Estimates for ideal, clean interfaces

GdFeO3-type SrRuO₃ (100)/TaN (101̄1) (P6̄2m) / ML-r2SCAN+rVV10 / separation work: 3.03 J/m^2
orthorhombic NiGe (101)/orthorhombic Rb₂P₃ (111) / ML-r2SCAN+rVV10 (remark: this method failed a lab check: work of separation) / separation work: 1.26 J/m^2
orthorhombic TlAgTe (100)/orthorhombic PbBr₂ (001) / ML-r2SCAN+rVV10 / separation work: 0.43 J/m^2
CsCl-type TiRe (100)/rhombohedral Sb₂Te₃ (0001) / ML-r2SCAN+rVV10 (remark: this method failed a lab check: work of separation) / separation work: 2.46 J/m^2
tetragonal Ti₂N (110)/cubic ThO₂ (111) / ML-r2SCAN+rVV10 (remark: this method failed a lab check: work of separation) / separation work: 1.96 J/m^2
γ-Ni (100)/cubic RuSi (100) / ML-r2SCAN+rVV10 (remark: this method failed a lab check: work of separation) / separation work: 4.35 J/m^2
tetragonal InBi (102)/trigonal GeO₂ (101̄0) / ML-r2SCAN+rVV10 (remark: this method failed a lab check: work of separation) / separation work: 1.57 J/m^2
cubic TaIr₃ (111)/orthorhombic PtF₄ (010) / ML-r2SCAN+rVV10 (remark: this method failed a lab check: work of separation) / separation work: 3.34 J/m^2
cubic AgBr (110)/tetragonal InGaP₂ (112) [zincblende (110)] / ML-r2SCAN+rVV10 / separation work: 1.16 J/m^2
full-Heusler Co₂FeAl (110)/orthorhombic PtSi (011) / ML-r2SCAN+rVV10 / separation work: 3.41 J/m^2
cubic V₃Sn (110)/3C-Ag (111) / ML-r2SCAN+rVV10 / separation work: 2.83 J/m^2
Fm-3m ScAs(100) on P63mc PbI2(0001) / ML-r2SCAN+rVV10 (remark: this method failed a lab check: work of separation) / separation work: 0.26 J/m^2
tetragonal CuInSe₂ (110)/monoclinic BiSe₂ (100) / ML-r2SCAN+rVV10 / separation work: 0.7 J/m^2
cubic V₃Si (100)/orthorhombic K₂PtS₂ (001) / ML-r2SCAN+rVV10 (remark: this method failed a lab check: work of separation) / separation work: 0.74 J/m^2
I4/m Zr5Te4(110) on Cmcm Ta3N5(001) / ML-r2SCAN+rVV10 (remark: this method failed a lab check: work of separation) / separation work: 1.56 J/m^2
orthorhombic Ru₂Si (100)/hexagonal Dy (0001) / ML-r2SCAN+rVV10 / separation work: 4.47 J/m^2
cubic VH₂ (110)/rhombohedral Al₂O₃ (011̄2) / ML-r2SCAN+rVV10 (remark: this method failed a lab check: work of separation) / separation work: 1.36 J/m^2
Ia-3 La2O3(110) on Pm-3m RbAu(110) / ML-r2SCAN+rVV10 / separation work: 0.91 J/m^2
Cmcm NbB(010) on P4/mmm MnPt(001) / ML-r2SCAN+rVV10 / separation work: 4.1 J/m^2
cubic BaSnO₃ (110)/cubic RuSi (110) / ML-r2SCAN+rVV10 / separation work: 2.04 J/m^2
cubic ZrOS (110)/cubic RbCl (110) / ML-r2SCAN+rVV10 / separation work: 0.51 J/m^2
P63/mcm Sc5Ge3(0001) on P63/mcm Hf5Si3(0001) / ML-r2SCAN+rVV10 / separation work: 3.87 J/m^2
hexagonal Pd₂Ge (112̄1)/tetragonal TiSb₂ (110) / ML-r2SCAN+rVV10 / separation work: 2.22 J/m^2
body-centered cubic V (100)/rhombohedral RbTmS₂ (101̄4) / ML-r2SCAN+rVV10 (remark: this method failed a lab check: work of separation) / separation work: 1.59 J/m^2
hexagonal Hf₅Si₃ (101̄0)/rhombohedral Ti₅Al₂C₃ (0001) / ML-r2SCAN+rVV10 / separation work: 4.21 J/m^2
orthorhombic Y₃Ge₅ (001)/cubic Pd₃Sn (100) / ML-r2SCAN+rVV10 / separation work: 3.99 J/m^2
Im-3m Ta(100) on Pm-3m HoRh(110) / ML-r2SCAN+rVV10 / separation work: 3.65 J/m^2
tetragonal NbAs (001)/hexagonal YB₂ (101̄1) / ML-r2SCAN+rVV10 / separation work: 3.27 J/m^2
orthorhombic YSi (001)/hexagonal Pt₂Ge (101̄0) / ML-r2SCAN+rVV10 / separation work: 3.19 J/m^2
hexagonal NiSb (101̄0)/orthorhombic RuP₂ (010) / ML-r2SCAN+rVV10 (remark: this method failed a lab check: work of separation) / separation work: 1.92 J/m^2
γ-Ni (111)/hexagonal BN (0001) / ML-r2SCAN+rVV10 (remark: this method failed a lab check: work of separation) / separation work: 1.05 J/m^2
orthorhombic AlTaO₄ (010)/cubic Rb₂O (110) / ML-r2SCAN+rVV10 / separation work: 1.55 J/m^2